compound  symmetry  case  method  remark  VBM depth below vacuum [eV]
Cs3SrTb3Cd3Te10S2 (1 1 0)  Cmcm, orthorhombic  -  ML-r2SCAN+rVV10  4f levels left out  4.3
HgAl2SiAs4  I-42m  (110) surface  ML-r2SCAN+rVV10  -  5.5
Rb4PbP2S8  Ibam  (121) surface  ML-r2SCAN+rVV10  -  4.5
LiBe4P3 (1 1 0)  Cm, monoclinic  -  ML-DFT (r2SCAN)  -  4.5
C16H11BrO (1 0 1)  Pc, monoclinic  -  ML-DFT (r2SCAN)  -  5.3
TlBiSeS (01-12)  R3m, rhombohedral  -  ML-r2SCAN+rVV10  -  4.8
Fr2H2Se (1 1 0)  C2/c, monoclinic  -  ML-r2SCAN+rVV10  -  3.6
Hg3Al2Se6 (1 3 1)  C2/m, monoclinic  -  ML-DFT (r2SCAN)  -  6.0
AsVO5 (0 1 1)  P2_12_12_1, orthorhombic  -  ML-r2SCAN+rVV10  -  8.7
Pt3V2Se8 (1 2 0)  Pbam, orthorhombic  -  ML-r2SCAN+rVV10  -  5.3
CaIn2SnN4 (1 0 2)  I-42m, tetragonal  -  ML-DFT (r2SCAN)  -  4.5
InSnSe (0001)  P-3m1, trigonal  -  ML-r2SCAN+rVV10  -  5.1
Rb3LiHf11S24 (0 0 1)  P-1, triclinic  -  ML-r2SCAN+rVV10  -  4.7
CsFeWTe4  I-4  (101) surface  ML-r2SCAN+rVV10  -  4.5
Al4HfCN4 (01-15)  R3m, rhombohedral  -  ML-DFT (r2SCAN)  -  4.5
Si-wadeite (potassium tetrasilicate)  -  (12-30) face  ML-DFT (r2SCAN)  -  5.8
AgScO2 (1 0 1)  I4_1/amd, tetragonal  -  ML-DFT (r2SCAN)  -  5.0
Sr2ScRuO6  C2/m  (001) surface  ML-DFT (r2SCAN)  -  3.2
SrRh2O4 (3 0 1)  Pnma, orthorhombic  -  ML-DFT (r2SCAN)  -  3.7
C16H17IN2O3 (1 1 -1)  P-1, triclinic  -  ML-DFT (r2SCAN)  -  5.5
Ni2Nb2O7 (0 1 0)  C2/m, monoclinic  -  ML-DFT (r2SCAN)  -  6.8
Si(TeO3)2  P21/c  (011) surface  ML-r2SCAN+rVV10  -  6.7
SrCaY2Ni2F14 (11-20)  P6_3mc, hexagonal  -  ML-r2SCAN+U+rVV10  -  7.8
platinum(IV) selenide (1 1 1)  Fd-3m, cubic  -  ML-DFT (r2SCAN)  -  5.3